Estimated by a model fitted to DFT

Au (100) (Fm3̄m) deposited on PdTe₂ (0001) (P3̄m1) | ML-r²SCAN+rVV10 | work of separation 1.45 J/m²
Fm-3m Mg2Sn(111) on P63mc CdS(0001)A | ML-r²SCAN+rVV10 | work of separation 1.02 J/m²
CaPdF₆ (011̄2) (R3̄) deposited on InGaO₃ (0001) (P6₃/mmc) | ML-r²SCAN+rVV10 | work of separation 0.92 J/m²
Cu₂SnTe₃ (121) (Imm2) deposited on RbCaF₃ (110) (Pm3̄m) | ML-r²SCAN+rVV10 (remark: this method failed a lab check: work of separation) | work of separation 0.44 J/m²
Pb (110) (Fm3̄m) deposited on NbGa₃ (101) (I4/mmm) | ML-r²SCAN+rVV10 | work of separation 1.7 J/m²
Y₂Ti₂O₇ (100) (Fd3̄m) deposited on Y₂Ge₂O₇ (001) (P4₃2₁2) | ML-r²SCAN+rVV10 | work of separation 1.68 J/m²
Pa-3 CuS2(100) on Fd-3m SrPd2(100) | ML-r²SCAN+rVV10 | work of separation 2.05 J/m²
P4/mmm FePt(101) on Fd-3m NdPt2(110) | ML-r²SCAN+rVV10 | work of separation 3.16 J/m²
I41/amd MoB(001) on R-3 BiI3(0001) | ML-r²SCAN+rVV10 (remark: this method failed a lab check: work of separation) | work of separation 0.5 J/m²
NiSi₂ (110) (Fm3̄m) deposited on SrN₂O₆ (110) (Pa3̄) | ML-r²SCAN+rVV10 (remark: this method failed a lab check: work of separation) | work of separation 0.78 J/m²
Gd₂BiO₂ (001) (I4/mmm) deposited on SrS₂ (001) (I4/mcm) | ML-r²SCAN+rVV10 (remark: this method failed a lab check: work of separation) | work of separation 3.26 J/m²
As₂Se₃ (010) (P2₁/c) deposited on SrZrO₃ (110) (Pm3̄m) | ML-r²SCAN+rVV10 | work of separation 0.56 J/m²
Ti₂AlN (0001) (P6₃/mmc) deposited on TiN (100) (Fm3̄m) | ML-r²SCAN+rVV10 | work of separation 3.23 J/m²
I-42d CuInS2(110) on F-43m AlAs(110) | ML-r²SCAN+rVV10 | work of separation 1.63 J/m²
CuTe (001) (Pmmn) deposited on LaNi₂ (111) (Fd3̄m) | ML-r²SCAN+rVV10 | work of separation 1.6 J/m²
Ni₃Si (111) (Pm3̄m) deposited on SrAg₅ (0001) (P6/mmm) | ML-r²SCAN+rVV10 | work of separation 2.58 J/m²
Zr₅Si₃ (101̄0) (P6₃/mcm) deposited on Ti₂GaN (0001) (P6₃/mmc) | ML-r²SCAN+rVV10 | work of separation 4.41 J/m²
LaCd (111) (Pm3̄m) deposited on MgB₉N (0001) (R3̄m) | ML-r²SCAN+rVV10 (remark: this method failed a lab check: work of separation) | work of separation 2.55 J/m²
Fm-3m Au(111) on I-42d CuBS2(103) | ML-r²SCAN+rVV10 (remark: this method failed a lab check: work of separation) | work of separation 0.9 J/m²
CuSe₂ (010) (Pnnm) deposited on HfO₂ (111) (Fm3̄m) | ML-r²SCAN+rVV10 (remark: this method failed a lab check: work of separation) | work of separation 0.29 J/m²
P63/mmc K3Sb(10-11) on Ibam SiSe2(110) | ML-r²SCAN+rVV10 | work of separation 0.37 J/m²
Pm-3m HfRu(100) on P63mc Ru7B3(10-10) | ML-r²SCAN+rVV10 | work of separation 5.31 J/m²
AlAs (110) (F4̄3m) deposited on Sb₂Se₃ (100) (Pnma) | ML-r²SCAN+rVV10 | work of separation 0.45 J/m²
Pm-3n Nb3Te(110) on P63/mmc Tc(10-10) | ML-r²SCAN+rVV10 | work of separation 4.96 J/m²
CuZn (110)–N-terminated MoN (112̄0) (δ-MoN structure) interface | ML-r²SCAN+rVV10 (remark: this method has passed no lab check, and failed one on pairs that react) | work of separation 1.26 J/m²
P63mc BeO(11-20) on R-3m Ca2PI(10-14) | ML-r²SCAN+rVV10 | work of separation 0.42 J/m²
Al (111)–Ta₃N₅ (011) (pseudobrookite structure) interface | ML-r²SCAN+rVV10 (remark: this method failed its lab check) | work of separation 1.27 J/m²
Si (111) (Fd3̄m) deposited on Sr₂TiO₄ (001) (I4/mmm) | ML-r²SCAN+rVV10 | work of separation 1.52 J/m²
MoSi₂ (001) (I4/mmm) deposited on RbCl (110) (Fm3̄m) | ML-r²SCAN+rVV10 (remark: this method failed a lab check: work of separation) | work of separation 0.44 J/m²
Cr (111) (Im3̄m) deposited on CaMg₂Bi₂ (101̄1) (P3̄m1) | ML-r²SCAN+rVV10 (remark: this method failed a lab check: work of separation) | work of separation 1.44 J/m²
HfW₂ (100) (Fd3̄m) deposited on SmSI (0001) (R3̄m) | ML-r²SCAN+rVV10 (remark: this method failed a lab check: work of separation) | work of separation 0.91 J/m²
Cd (101̄1) (P6₃/mmc) deposited on MgGeN₂ (010) (Pna2₁) | ML-r²SCAN+rVV10 (remark: this method failed a lab check: work of separation) | work of separation 1.09 J/m²